Surrogate-model predictions

Q: What does estimated HSE06 hybrid DFT give for V_O-P_O in monoclinic gallia?
A: The Eb (P_O••• + V_O•• ⇌ (P_O–V_O)•••••, isolated defects minus complex) is -1.15 eV.

Task: estimate the surrogate HSE06 hybrid DFT result for N_i-As_O in monoclinic hafnium dioxide (remark: shallow levels aren't counted).
Answer: (4+/2+) defect level above the top of the valence band 2.02 eV

Task: estimate the estimated HSE06 hybrid DFT result for Fe_i-Mo_Sr in antiferrodistortive strontium titanium oxide.
Answer: Eb (Mo_Sr× + Fe_i× ⇌ (Mo_Sr–Fe_i)×, isolated defects minus complex) 0.89 eV

Task: estimate the surrogate HSE06 hybrid DFT result for interstitial Co next to interstitial Co in 4H-SiC [P63mc].
Answer: Eb (Co_i• + Co_i• ⇌ (Co_i–Co_i)••, isolated defects minus complex) -0.1 eV

Task: estimate the ML-predicted HSE06 hybrid DFT result for Ag on Ga's site next to Sb on Ga's site in wurtzite GaN [P63mc].
Answer: Eb (neutral pair from neutral constituents, isolated defects minus complex) 5.62 eV

Q: What does ML-HSE06 hybrid DFT give for Zn migration by the interstitial mechanism in C [Fd-3m] (diamond-cubic, charge +2)?
A: The migration barrier is 0.92 eV.

Q: What does surrogate r2SCAN meta-GGA give for Ru_i migration in monoclinic zirconium oxide (q = +2)?
A: The migration barrier is 3.61 eV.

Q: What does estimated HSE06 hybrid DFT give for Ta_In-O_In in IGZO [#10] (ordered mixed crystal)?
A: The Eb (n-type limit, EF = Ec, isolated defects minus complex) is 1.35 eV.

Q: What does ML-estimated HSE06 hybrid DFT give for Na_i-Cu_i in quartz (silicon dioxide) [#154]?
A: The Eb (neutral pair from neutral constituents, isolated defects minus complex) is 3.96 eV.

Task: estimate the ML-predicted HSE06 hybrid DFT result for Y_Al-Nb_Al in alpha-aluminium oxide [#167].
Answer: Eb (Nb_Al• + Y_Al× ⇌ (Nb_Al–Y_Al)•, isolated defects minus complex) 0.19 eV

Q: What does surrogate HSE06 hybrid DFT give for Li on Ge's site next to interstitial Be in rutile GeO2 [P42/mnm]?
A: The Eb (Li_Ge× + Be_i•• ⇌ (Li_Ge–Be_i)••, isolated defects minus complex) is 1.4 eV.

Q: What does estimated HSE06 hybrid DFT give for Mn_i-Cr_i in diamond cubic silicon [#227] (remark: shallow levels aren't counted)?
A: The (2+/+) defect level above the top of the valence band is 0.37 eV.